{"compound": "NdHf4Ge12", "space_group": "#204", "system": "Nd vacancy (V_Nd) diffusion, path: the easiest", "method": "ML-r2SCAN on a learned potential's paths", "E_mig [eV]": 3.50}
{"compound": "Ge6C3O2", "space_group": "#12", "system": "O interstitial migration, path: the easiest", "method": "ML-r2SCAN on a learned potential's paths", "E_mig [eV]": 1.07}
{"compound": "Cu5TeS3", "space_group": "R3m", "system": "Te migration by the vacancy mechanism, charge: 2, path: the easiest", "method": "ML-r2SCAN+rVV10 on a learned potential's paths", "E_mig [eV]": 0.91}
{"compound": "TaPd3", "space_group": "#221", "system": "Pd vacancy (V_Pd) diffusion, path: the easiest", "method": "ML-r2SCAN on a learned potential's paths", "E_mig [eV]": 1.11}
{"compound": "PbSn4Se5", "space_group": "#71", "system": "Pb vacancy (V_Pb) diffusion, ion charge: 2, path: the easiest", "method": "ML-r2SCAN+rVV10 on a learned potential's paths", "E_mig [eV]": 1.30}
{"compound": "Nb2SO2", "space_group": "Pmmm", "system": "S migration by the vacancy mechanism, path: the easiest", "method": "ML-r2SCAN+rVV10 on a learned potential's paths", "E_mig [eV]": 2.01}
{"compound": "calcium monoselenide", "space_group": "#216", "system": "Ca vacancy (V_Ca) diffusion, ion charge: 2, path: the easiest", "method": "ML-r2SCAN on a learned potential's paths", "E_mig [eV]": 0.64}
{"compound": "Fe2Zn", "space_group": "C2/m", "system": "Fe migration by the vacancy mechanism, path: the easiest", "method": "ML-r2SCAN on a learned potential's paths", "E_mig [eV]": 0.75}
{"compound": "Li2CdGa2SnS7", "space_group": "#1", "system": "Li vacancy (V_Li) diffusion, ion charge: 1, path: the easiest", "method": "ML-r2SCAN on a learned potential's paths", "E_mig [eV]": 0.82}
{"compound": "VZn2LaO6", "space_group": "#15", "system": "vanadium vacancy (Vac_V) diffusion, ion charge: 2, path: the easiest", "method": "ML-r2SCAN on a learned potential's paths", "E_mig [eV]": 1.95}
{"compound": "TiRu7O16", "space_group": "#71", "system": "O vacancy (V_O) diffusion, path: the easiest", "method": "ML-r2SCAN on a learned potential's paths", "E_mig [eV]": 1.42}
{"compound": "tin(IV) oxide", "space_group": "#60", "system": "O vacancy (V_O) diffusion, path: the easiest", "method": "ML-r2SCAN on a learned potential's paths", "E_mig [eV]": 1.18}